# Predictions of a model fitted to DFT for known or invented materials (not calculations)

ML-r2SCAN+rVV10 with HSE06 band edges run on TeO2(101) [P41212] covered by LiPd(0001) [P-6m2] (remark: this method failed a lab check) finished: electron injection barrier = 1.2 eV
ML-DFT-r2SCAN run on Mn4Ga4SiGe3 [#42] finished: E_f = -0.1 eV atom⁻¹
an ML model of a dielectric-dependent hybrid + SOC run on K0.5Na0.5NbO3/PbHfO3 on SrHfO3(001) (remark: this method failed a lab check) finished: conduction band offset Ec(PbHfO3) − Ec(K0.5Na0.5NbO3) = 1.2 eV
ML-DFT-r2SCAN run on Tl2SnFe2O6 [P-3m1], (0001) surface finished: DFT-r2SCAN adsorption energy of atomic chlorine = 0.7 eV
ML-r2SCAN+rVV10 run on CdHf2O5 [Cc] finished: shear modulus μ = 70 GPa
ML-DFT-r2SCAN run on SrZr2Cu [#123] finished: Drude plasma frequency = 3.2 eV
an ML model of a dielectric-dependent hybrid + SOC run on Ca0.5Pb0.5Zr0.5Hf0.5O3/BiYO3 on NdScO3(001) (remark: this method failed a lab check) finished: valence band offset Ev(Ca0.5Pb0.5Zr0.5Hf0.5O3) − Ev(BiYO3) = -0.1 eV
ML-DFT-r2SCAN run on C22H26N4O4 [P-1], neutral O vacancy, O-rich finished: formation energy = 2.6 eV
ML-HSE06 + SOC run on GaP/AlGaAs (Al fraction 0.375) heterojunction, strained to Si0.875Ge0.125 (001) (remark: this method failed a lab check) finished: valence band offset Ev(GaP) − Ev(Al0.375Ga0.625As) = -0.4 eV
ML-r2SCAN with HSE06's shift run on glassy hafnium yttrium lanthanum silicon oxynitride (Hf0.31Y0.29La0.26Si0.14O1.109N0.41) (remark: a learned potential made the glass; this method failed a lab check) finished: predicted Tauc bandgap Eg = 3.8 eV
ML-HSE06 + SOC run on In0.125Ga0.875As/AlAs0.875P0.125 on GaAs0.875P0.125(001) (remark: this method failed a lab check) finished: conduction band offset Ec(AlAs0.875P0.125) − Ec(In0.125Ga0.875As) = 0.1 eV
ML-r2SCAN with HSE06 band edges run on zinc orthostannate [#74], Co on the Sn site (remark: further charges may be stable) finished: trap level Et − Ev (-1/0) = 1.6 eV
ML-DFT-r2SCAN run on Ta4Co2C [Fd-3m], neutral Ta vacancy, Ta-rich finished: formation energy = 3.5 eV
ML-r2SCAN, quasi-harmonic to first order run on strontium cyanate [#9] finished: mean linear thermal expansion coefficient at room temperature from r2SCAN = 15 ×10⁻⁶ K⁻¹
ML-HSE06 on a learned potential's paths run on C8H17NO8 [#2], C vacancy migration, ion charge: 2, path: the easiest finished: migration barrier = 1.1 eV
ML-DFT-r2SCAN run on LiBe4In4Sc5Si6N20 [#7] finished: K0 = 176 GPa
ML-DFT-HSE06 run on AuIrS2 [P21], (22-1) surface, from the bulk band edges finished: IP = 6.0 eV
ML-r2SCAN+rVV10 run on glassy Ta0.6Bi0.2Mg0.2O2 (remark: a learned potential made the glass) finished: Young's modulus = 87 GPa
ML-DFT-r2SCAN run on NdIr4B4 [#86], neutral Nd vacancy, neodymium-rich environment finished: formation energy = 4.6 eV
ML-r2SCAN with HSE06 band edges run on La2CrO6 [#19], Cr self-interstitial (remark: further charges may be stable) finished: trap level Et − Ev (0/+1) = 2.8 eV
ML-DFT-r2SCAN run on MnGa3 [P4/mmm], neutral Mn vacancy, Mn-rich finished: formation energy = 1.0 eV
ML-r2SCAN+rVV10 run on Zn(0001)/BeO(10−10) (remark: this method failed a lab check) finished: work of interfacial separation per unit area = 0.4 J m-2
ML-r2SCAN+rVV10 run on glassy Ga0.47Sn0.31Zn0.22O1.55 (remark: a learned potential made the glass) finished: mass density (ρ) = 5.9 g/cm³
ML-r2SCAN with HSE06 band edges run on Fe5Si3 on a β-Ga2O3(-201) substrate (remark: this method failed a lab check) finished: electron injection barrier = 0.0 eV